Estimates, from a fitted model

Columns: ML-estimated enthalpy of formation from the elements [eV per atom]; ML-estimated bulk modulus [GPa]
BMoSi: -0.45 239
FeGaNi2: -0.26 162
Co2CF2: -1.07 85
CeO4Te: -2.48 103
Nd4O15PtSr4Zn3: -2.83 135
B2Ba3O6: -3.08 62
Cs3NaCr2O8: -2.10 28.1
Cd3Yb: -0.31 53